README: all listed values are machine-learned estimates of what the stated method would give and should not be cited as calculations or measurements. Some random noise has been added.

For a system consisting of Cr substituting for Mo as a nearest neighbour of substitutional Te on the S site in 1L-MoS2, the estimated hybrid DFT (HSE06) defect-pair binding energy (all species neutral, positive for attraction) is 0.7 eV.
As for substitutional Pd next to substitutional Mn (Pd_{Ge}–Mn_{Ge}) in diamond-cubic Ge (Fd-3m, #227), the Eb (neutral defects, energy released on pairing) with estimated hybrid DFT (HSE06) comes out at 0.8 eV.
Here the binding energy (positive if they attract) (between neutral defects) for a substitutional Sn impurity at the Si site paired with a Zn interstitial (Sn(Si)–Zn(i)) in zinc-blende Si0.5Ge0.5 (chemically ordered alloy) is given by estimated hybrid DFT (HSE06) as 0.5 eV.
In the estimated hybrid DFT (HSE06) description of a cluster of one B and one Sn substituted next to a vacancy in diamond cubic Si (Fd-3m), the total binding energy (fully separated minus clustered, neutral charge states throughout) is 2.0 eV.
In estimated DFT (r2SCAN), the dopant segregation energy (positive if the dopant prefers the semiconductor interior to every interface site) associated with a single Co interstitial in the interfacial region of Y2In/Si(001) (remark: an idealized interface) is -1.7 eV.
The estimated DFT (r2SCAN) data give the relaxed work of separation (cost per unit area of detaching the film, with the impurity on the more favourable face) for TiSi2(001) (C54 type) covered first with O at 7.3 atoms per nm² and then with Sb(0001) (remark: not checked against measurements) as about 0.20 J/m2.
The short answer is that the estimated DFT (r2SCAN) dopant segregation energy (best interface site relative to the semiconductor interior, negative if the interface is preferred) for PtGa2 (fluorite type) on SiGe(110) with P substituting for Si at the interface (remark: an idealized interface) is -0.7 eV.
This section concerns the F–Mn complex (F_{O}–Mn_{Sn}) in rutile tin(IV) oxide, whose association energy for neutral defects (positive = bound) in estimated hybrid DFT (HSE06) is 2.5 eV.
Within estimated r²SCAN+rVV10, the relaxed separation energy per unit area for Co(0001) in contact with SrO-ended cubic perovskite-structured SrTiO3(001) across an interface containing an amount of Ti equivalent to 0.20 ML (remark: this method failed a lab check: a work of adhesion's change between two substrates) comes to 1.6 J/m2.
Going by estimated hybrid DFT (HSE06), the binding energy (positive if they attract) (between neutral defects) for interstitial Al next to interstitial O in beta-Si3N4 (P63/m) should be about 5.8 eV.
Estimated DFT (r2SCAN) puts the segregation energy (dopant energy at the best interface site minus that inside the semiconductor) for the Mn interstitial in the interfacial region of In (body-centred tetragonal)/Si(110) (remark: an idealized interface) at about -0.8 eV.
[estimated hybrid DFT (HSE06)] The binding energy (positive if they attract) (between neutral defects) for the Zr_i–Mg_Ge complex in diamond-cubic Ge (Fd-3m, No. 227) is 2.27 eV.
